At the ML-r²SCAN with HSE06's shift level, non-crystalline Ta₂₁.₀₈Nb₄.₁Zr₃.₂₂La₀.₈₈O₇₀.₇₂ (remark: a learned potential made the glass; this method failed a lab check) shows an estimated Tauc gap of 4.51 eV. According to ML-HSE06 + SOC, the GaP/ZnS₁₋ₓSeₓ (x = 0.875) heterojunction, pseudomorphic on GaAs(110) (remark: this method failed a lab check) has an electron barrier from the first layer into the second of -0.08 eV. At the ML-r²SCAN level, a neutral Eu vacancy in EuOs4B4 (P42/n) (Eu-rich) shows a formation energy of 4.24 eV. At the ML-PBE0 level, Sr₄Ca₂Ge₆O₁₂(CN₂)₃N₂ (P1̄) shows an electronic permittivity of 3.12.